Approximate values from a learned model (not simulated directly)

[ML-DFT (r2SCAN)] Ni in Rh at 700 K: Gibbs free energy of grain boundary segregation = -0.21 eV
[ML-DFT (r2SCAN)] solid solution of zirconium in titanium at a temperature of 750 K: Gibbs free energy of grain boundary segregation = -0.16 eV
[ML-DFT (r2SCAN)] I in hcp Co at 500 K: Gibbs free energy of grain boundary segregation = -1.17 eV
[ML-DFT (r2SCAN)] Be in Cu at 650 K: Gibbs free energy of grain boundary segregation = -0.40 eV
[ML-DFT (r2SCAN)] Pd in Au at 650 K: Gibbs free energy of grain boundary segregation = -0.06 eV
[ML-DFT (r2SCAN)] Tl in Al at 800 K: Gibbs free energy of grain boundary segregation = -0.74 eV
[ML-DFT (r2SCAN)] Se in Pd at 700 K: Gibbs free energy of grain boundary segregation = -0.71 eV
[ML-DFT (r2SCAN)] Ir in Al at 800 K: Gibbs free energy of grain boundary segregation = -0.62 eV
[ML-DFT (r2SCAN)] solid solution of gold in copper at a temperature of 500 K: Gibbs free energy of grain boundary segregation = -0.33 eV
[ML-DFT (r2SCAN)] Zr in an hcp Co matrix (T = 700 K): Gibbs free energy of grain boundary segregation = -0.89 eV
[ML-DFT (r2SCAN)] solid solution of ruthenium in aluminum at a temperature of 850 K: Gibbs free energy of grain boundary segregation = -0.47 eV
[ML-DFT (r2SCAN)] solid solution of gold in aluminum at a temperature of 900 K: Gibbs free energy of grain boundary segregation = -0.43 eV